Neural-network predictions for real and hypothetical materials (not calculations):

Q: What does ML-DFT (r2SCAN) give for SiAlON glass (31 at.% Si, 7.7 at.% Al, 36.8 at.% O and 24.5 at.% N) (remark: a learned potential made the glass)?
A: The predicted gap with tail states is 3.71 eV.

Task: estimate the ML-DFT (r2SCAN) result for the Al(H) alloy at 450 K.
Answer: free energy of segregation to grain boundaries -0.21 eV

Task: estimate the ML-DFT (r2SCAN) result for Mg2Sc5Mn3As4Ru3 (P2/c).
Answer: shear modulus 56 GPa

Q: What does ML-DFT (r2SCAN) give for K6Ca25Pr2Pd6 (P-3m1, No. 164)?
A: The resistivity at 300 K is 34.7 μΩ cm.